This document contains no calculations or measurements, only machine-learned estimates of what each named method would give. Some random noise has been added.

With the surrogate HSE06 functional, the pairing energy (> 0 is attractive) for neutral pair from neutral constituents for the yttrium–tin complex (Y(Ge)–Sn(Ge)) in zinc-blende Si₀.₅Ge₀.₅ (ordered alloy structure) works out to -0.01 eV.
Method: surrogate HSE06; property: E_b (neutral defects, > 0 is attractive); structure: H on Si's site next to interstitial Zn in zinc-blende SiGe (F-43m, an ordered alloy); value: 3.7 eV.
In this work, the minimum segregation energy (interface minus semiconductor interior, at the most favourable site) for Be5Au (relaxed from COD 1510596) on Si (110) with Au at an interstitial site at the interface (remark: an idealized interface) at the surrogate r2SCAN level is about -2.2 eV.
Entry for N on the Si sublattice at the Si3Ge (001) face beneath a layer of a-HfO2 (remark: an idealized interface; a learned potential made the glass): surrogate r2SCAN interface segregation energy (lowest-energy interface site minus semiconductor bulk site) = -1.7 eV.
In the surrogate HSE06 description of the oxygen-manganese pair (O(i)–Mn(Hf)) in HZO (Pc, an ordered alloy), the pair binding energy for neutral pair from neutral constituents (> 0 is attractive) is about 1.1 eV.
Question: For H on O's site next to interstitial Zn in alpha-quartz GeO2 (P3121), what is the complex binding energy (neutral defects, energy cost of separating the pair) in surrogate HSE06? Answer: 1.6 eV.
Entry for the Co (0001)/AlN (10-10) boundary decorated with C at 0.33 monolayer coverage (remark: not checked against measurements): surrogate r2SCAN interfacial work of separation (both surfaces relaxed, impurity retained by the one that binds it more strongly) = about 2.9 J/m2.
